# Neural-network predictions for possibly hypothetical materials (not first-principles results)

| crystal | symmetry | case | functional | result |
|---|---|---|---|---|
| Li2PdPtIn | R3m | (0001) surface | an ML model of the study of adsorption in HSE06+D4 (starting from r2SCAN's structures) | HSE06-D4 adsorption energy of H2O -0.78 eV |
| (01-12) Ti5C3As2 surface | No. 166 | - | an ML model of the study of adsorption in HSE06 (starting from r2SCAN's structures) | H adsorption energy (HSE06) -0.18 eV |